Machine-learning estimates, not calculations

## monoclinic Ir4Si5(001) on top of hexagonal Mg(10-10)
surrogate r²SCAN+rVV10 results
work of separation: 2.3 J/m^2

## rhombohedral GeTe(11-20) on top of trigonal SrZn2As2(10-11)
surrogate r²SCAN+rVV10 results
work of separation: 0.5 J/m^2

## α-Pa(101) on top of cubic InAs(110)
surrogate r²SCAN+rVV10 results
remark: this method failed a lab check: work of separation
work of separation: 2.2 J/m^2

## Ba(110) on SiC(110) (zinc blende structure)
surrogate r²SCAN+rVV10 results
remark: this method failed its lab check
work of separation: 2 J/m^2

## rhombohedral MgB9N(0001) on top of orthorhombic Si2N2O(110)
surrogate r²SCAN+rVV10 results
work of separation: 2.5 J/m^2

## monoclinic CuAl(001) on top of orthorhombic Rh2S3(100)
surrogate r²SCAN+rVV10 results
remark: this method failed a lab check: work of separation
work of separation: 2 J/m^2

## I4/mmm TaNi2(001) on Pm-3m FeRh(110)
surrogate r²SCAN+rVV10 results
work of separation: 4 J/m^2

## orthorhombic Nb2B3(010) on top of rhombohedral Pt3Te4(0001)
surrogate r²SCAN+rVV10 results
work of separation: 2.3 J/m^2